# Surrogate-model predictions for known or invented materials (not simulated directly)

Al2 F9 In1 [P321] by ML-r2SCANh -> static k value 5.02
Cr1 P2 S8 [Amm2] by ML-r2SCAN+U and HSE06 -> static k value 5.86
Mg1 O6 P2 [P-1] by ML-PBEsol+U -> static k value 5.57
Au1 Cs4 Lu3 Se9 Sn1 [P-1] by ML-r2SCAN and r2SCAN+rVV10 -> static k value 12.3
Ag1 F4 Zn1 [P2₁/c] by ML-r2SCAN and HSE06 -> static k value 7.2
Cs1 H1 O10 P3 Sm1 [P-1] by ML-r2SCAN -> static k value 6.9
KPuHfS2Br6 [P-1] by ML-r2SCAN and r2SCAN+rVV10 -> static k value 7.3
Ag2 O5 Si1 Zn2 [R3] by ML-r2SCAN -> static k value 10.0
Ge(SeO3)2 [P21/c] by ML-r2SCAN -> static k value 7.3
O6 Ra2 Sb1 Sc1 [P2/m] by ML-r2SCAN -> static k value 21.3
Ba1 Mn1 Nd2 S5 [I4/mcm] by ML-r2SCAN and PBEsol+U -> static k value 21.2
La3Mg12Si2P5N22 [Cmm2] by ML-r2SCAN -> static k value 13.8
K2 Np1 Te3 [C2/m] by ML-r2SCAN+rVV10 and PBEsol+U -> static k value 12.0
Al1 Ga1 S2 [C2/c] by ML-r2SCAN and r2SCAN+rVV10 -> static k value 15.5
Ba1 O3 Te1 [P3m1] by ML-r2SCAN -> static k value 13.6
Ce1 Cs1 S1 Te1 [R3m] by ML-r2SCAN and r2SCAN+rVV10 -> static k value 12.0
C₁₂H₁₅NO₅ [P2₁] by ML-r2SCAN and r2SCAN+rVV10 -> static k value 3.86
Rb2ThSi3O9 [P63/m] by ML-r2SCAN -> static k value 7.9
O12 Rh1 Sc1 W3 [P4mm] by ML-r2SCAN -> static k value 13.4
Ca1 Lu1 O6 Sr1 Ta1 [Cm] by ML-PBEsol+U -> static k value 31.5
Cu1 Ni1 O2 [C2/m] by ML-r2SCAN+U, with HSE06's ε∞ -> static k value 10.3
Er1 Li1 Se2 [R-3m] by ML-r2SCAN and r2SCAN+rVV10 -> static k value 17.9
Sr3Ti8CdO20 [Pbcn] by ML-r2SCANh -> static k value 27.1
Cs2NaYF6 [Fm-3m] by ML-r2SCAN0 -> static k value 7.2